Compound; Symmetry; Case; Functional; E_vac − E_VBM [eV]
CuScOTe(101) surface; P4/nmm, tetragonal; from the bulk band edges; ML-HSE06; 4.31
GaZnPH2O6(001) surface; P2_12_12_1, orthorhombic; from the bulk band edges; ML-HSE06; 9.12
BeHgSe2(101) surface; I-42d, tetragonal; from the bulk band edges; ML-r²SCAN; 6.01
LiSr3RuS6; R-3c; (01-12) surface, from the bulk band edges; ML-HSE06; 4.30
Mg3La2N4(30-1) surface; C2/c, monoclinic; from the bulk band edges; ML-HSE06; 3.41
AlAsO4(10-10) surface; P6_222, hexagonal; from the bulk band edges; ML-HSE06; 9.75
Pb2NbO8Se2F(10-2) surface; P2_1, monoclinic; from the bulk band edges; ML-HSE06; 7.26
Ca2Y2O5; P-3m1; (0001) surface, from the bulk band edges; ML-HSE06; 7.07
Ge2SiO6(100) surface; C2/c, monoclinic; from the bulk band edges; ML-r²SCAN; 8.28
Th2NiS4(100) surface; P2_1, monoclinic; from the bulk band edges; ML-r²SCAN+rVV10; 4.66
KCN4HO5(310) surface; Cc, monoclinic; from the bulk band edges; ML-HSE06; 7.79
BaBi2Se4; Imma; (301) surface, from the bulk band edges; ML-r²SCAN; 4.98